ML-DFT (r2SCAN) gives Mg4PdAgZn2 (R-3m) a fraction of daylight transmitted by a 10-nm-thick film of 18.6 %.
ML-r2SCAN+rVV10 predicts that Ba4Bi8Mg3Zn3 (P-3) has a fraction of daylight transmitted by a 10-nm-thick film of 27.2 %.